Learned estimates of DFT results:

- P42/mnm ZnF2(110) on C2/c CaAl4O7(11-1): ML-r2SCAN+rVV10 with HSE06 band edges valence offset (film less substrate) -1.8 eV
- Na2Se (111) on KAgO (110): ML-r2SCAN+rVV10 with HSE06 band edges valence offset (film less substrate) 0.4 eV
- cubic PbTiO3 (100) on AgAlO2 (10-10): ML-r2SCAN+rVV10 with HSE06 band edges valence offset (film less substrate) 0.3 eV
- MnF2 (100) on rhombohedral Al2O3 (0001): ML-r2SCAN+rVV10 with HSE06 band edges valence offset (film less substrate) 0.6 eV
- ZnF2 (110) on HfS2 (0001): ML-r2SCAN+rVV10 with HSE06 band edges valence offset (film less substrate) -3.6 eV
- InGaZnO4 (11-20) on Na2Te (110): ML-r2SCAN+rVV10 with HSE06 band edges valence offset (film less substrate) -1.7 eV
- Gd2Sn2O7 (110) on GdGaO3 (001), lattice match 2: ML-r2SCAN+rVV10 with HSE06 band edges (remark: 4f levels left out) valence offset (film less substrate) -0.1 eV
- Fm-3m RbF(100) on I4/mmm PbF4(001): ML-r2SCAN+rVV10 with HSE06 band edges valence offset (film less substrate) 2.8 eV
- P213 ZrOS(100) on Fm-3m Li2O(111): ML-r2SCAN+rVV10 with HSE06 band edges valence offset (film less substrate) 1.1 eV
- BaZrO3 (110) on trigonal SiO2 (10-10), lattice match 3: ML-r2SCAN+rVV10 with HSE06 band edges valence offset (film less substrate) 1.5 eV
- tetragonal BaTiO3 (110) on As2Te3 (001): ML-r2SCAN+rVV10 with HSE06 band edges valence offset (film less substrate) -2.5 eV
- R-3m YOF(0001) on P6322 BaAl2O4(10-10): ML-r2SCAN+rVV10 with HSE06 band edges valence offset (film less substrate) 0.0 eV
- P63/mmc WS2(0001) on P-3m1 Ba3MgNb2O9(0001): ML-r2SCAN+rVV10 with HSE06 band edges valence offset (film less substrate) -0.1 eV
- NdSF (001) on TaBO4 (100): ML-r2SCAN+rVV10 with HSE06 band edges (remark: 4f levels left out) valence offset (film less substrate) 1.9 eV
- TiNiSn (110) on Pb2ZrTiO6 (100) [perovskite (110)]: ML-r2SCAN+rVV10 with HSE06 band edges valence offset (film less substrate) 2.3 eV
- Fm-3m NaI(100) on Fd-3m Lu2Sn2O7(110), fit 2: ML-r2SCAN+rVV10 with HSE06 band edges valence offset (film less substrate) 1.2 eV
- ZnGa2Te4 (100) on rhombohedral MoS2 (0001): ML-r2SCAN+rVV10 with HSE06 band edges valence offset (film less substrate) -0.2 eV
- ZnRh2O4 (100) on rhombohedral Al2O3 (0001): ML-r2SCAN+rVV10 with HSE06 band edges valence offset (film less substrate) 0.8 eV
- Pnma LaYO3(100) on P42/nmc ZrO2(001): ML-r2SCAN+rVV10 with HSE06 band edges valence offset (film less substrate) 0.6 eV
- ZnF2 (100) on CaZn2As2 (10-11): ML-r2SCAN+rVV10 with HSE06 band edges valence offset (film less substrate) -5.3 eV
- RbDyO2 (10-14) on GaSb (110): ML-r2SCAN+rVV10 with HSE06 band edges (remark: 4f levels left out) valence offset (film less substrate) -2.2 eV
- Si2N2O (010) on AgGaTe2 (110): ML-r2SCAN+rVV10 with HSE06 band edges valence offset (film less substrate) -1.9 eV
- CdAs2O6 (10-10) on NaInSe2 (01-12): ML-r2SCAN+rVV10 with HSE06 band edges valence offset (film less substrate) -2.8 eV
- Fm-3m K2Te(110) on R-3m NaLuS2(10-14), fit 2: ML-r2SCAN+rVV10 with HSE06 band edges valence offset (film less substrate) 0.6 eV
- Cu2ZnGeSe4 (001) on AlSb (110): ML-r2SCAN+rVV10 with HSE06 band edges valence offset (film less substrate) -0.1 eV
- KCl (100) on WSe2 (0001): ML-r2SCAN+rVV10 with HSE06 band edges valence offset (film less substrate) -2.2 eV
- KNdTe2 (0001) on CuInSe2 (101): ML-r2SCAN+rVV10 with HSE06 band edges (remark: 4f levels left out) valence offset (film less substrate) 1.0 eV
- ZnO (10-10) on Nd2O3 (0001): ML-r2SCAN+rVV10 with HSE06 band edges (remark: 4f levels left out) valence offset (film less substrate) 0.1 eV
- LiBr (110) on NdAlO3 (01-12), lattice match 3: ML-r2SCAN+rVV10 with HSE06 band edges (remark: 4f levels left out) valence offset (film less substrate) -0.2 eV
- Pnma LaYO3(100) on P3221 SiO2(01-11), fit 2: ML-r2SCAN+rVV10 with HSE06 band edges valence offset (film less substrate) 1.9 eV
- SrNb2O6 (010) on Lu2Sn2O7 (110): ML-r2SCAN+rVV10 with HSE06 band edges valence offset (film less substrate) 0.0 eV
- LiF (100) on ScAlN2 (100) [wurtzite (11-20)]: ML-r2SCAN+rVV10 with HSE06 band edges valence offset (film less substrate) -5.4 eV